Surrogate-model predictions

ML-r2SCAN+rVV10 predicts that P41212 SiO2(100) on F-43m LiAlGe(110) has a W_sep of 2.28 J/m2.